1. cubic ZrTi2In6 (Fm-3m, #225): ML-PBEsol + spin-orbit coupling bulk resistivity at room temperature 44.9 uOhm cm
2. YFe2Tc2Ge2 (Pm): ML-r2SCAN bulk resistivity at room temperature 99 uOhm cm
3. hexagonal YBeSi (P6_3/mmc, #194): ML-PBEsol bulk resistivity at room temperature 19.3 uOhm cm
4. triclinic CaMgSi2 (P-1, #2): ML-PBEsol bulk resistivity at room temperature 43.7 uOhm cm
5. TiNiPd6Te (I4/mmm): ML-r2SCAN bulk resistivity at room temperature 32.0 uOhm cm
6. orthorhombic Hf3OSb (Cmcm, #63): ML-r2SCAN bulk resistivity at room temperature 69 uOhm cm
7. triclinic Ti22Al2In3C11 (P-1, #2): ML-r2SCAN bulk resistivity at room temperature 59 uOhm cm
8. cubic Tb3Ag4Sn4 (I-43m, #217): ML-r2SCAN bulk resistivity at room temperature 49 uOhm cm
9. SrBe2B (Cmmm): ML-PBEsol + spin-orbit coupling bulk resistivity at room temperature 23.9 uOhm cm
10. monoclinic Ca2ScRh7Ta3 (C2, #5): ML-PBEsol bulk resistivity at room temperature 38.5 uOhm cm
11. trigonal Y6Zr4BiPd2Rh6 (P3m1, #156): ML-r2SCAN bulk resistivity at room temperature 72 uOhm cm
12. hexagonal Hf12Zr2Sc9N16 (P6_3/mmc, #194): ML-PBEsol bulk resistivity at room temperature 51 uOhm cm
13. tetragonal Zr5Ta4NbRu2N2 (P4/nmm, #129): ML-r2SCAN bulk resistivity at room temperature 27.5 uOhm cm
14. Ti3Rh2Mg3 (P-62m): ML-r2SCAN bulk resistivity at room temperature 51 uOhm cm
15. monoclinic La7MnIn2GaCu (C2/m, #12): ML-r2SCAN bulk resistivity at room temperature 228 uOhm cm
16. HgIn2GeP4 (P-42m): ML-r2SCAN bulk resistivity at room temperature 46.2 uOhm cm
17. monoclinic Ca2Pu3Se6 (C2/m, #12): ML-PBEsol bulk resistivity at room temperature 114 uOhm cm
18. monoclinic NiCuSi2 (P2_1/m, #11): ML-PBEsol bulk resistivity at room temperature 11.4 uOhm cm
19. monoclinic Zr5C6 (C2/m, #12): ML-PBEsol bulk resistivity at room temperature 19.1 uOhm cm
20. orthorhombic ScCuZn (Amm2, #38): ML-r2SCAN bulk resistivity at room temperature 36.0 uOhm cm
21. cubic PuPd3 (Pm-3m, #221): ML-PBEsol bulk resistivity at room temperature 14.8 uOhm cm
22. tetragonal SrCu9Sn4 (I4/mcm, #140): ML-r2SCAN bulk resistivity at room temperature 20.7 uOhm cm
23. tetragonal La2YAlN (P4/mmm, #123): ML-r2SCAN bulk resistivity at room temperature 45.5 uOhm cm
24. cubic LaTi2 (Fm-3m, #225): ML-PBEsol + spin-orbit coupling bulk resistivity at room temperature 118 uOhm cm
25. tetragonal LaOsGe3 (I4mm, #107): ML-PBEsol + spin-orbit coupling bulk resistivity at room temperature 32.7 uOhm cm
26. orthorhombic Cu3Ga (Pmmn, #59): ML-r2SCAN bulk resistivity at room temperature 4.9 uOhm cm
27. trigonal ScBe2C2 (P-3m1, #164): ML-r2SCAN bulk resistivity at room temperature 10.7 uOhm cm
28. tetragonal UNi (P4/mmm, #123): ML-r2SCAN bulk resistivity at room temperature 32.6 uOhm cm
29. trigonal Sc6C2S (P-31m, #162): ML-r2SCAN bulk resistivity at room temperature 56 uOhm cm
30. Na2ScAg2Pd7Au4 (I4/mmm): ML-PBEsol bulk resistivity at room temperature 7.1 uOhm cm
31. Ta2WC2 (Pnma): ML-r2SCAN bulk resistivity at room temperature 26.3 uOhm cm
32. YGe (Cmcm): ML-r2SCAN bulk resistivity at room temperature 27.2 uOhm cm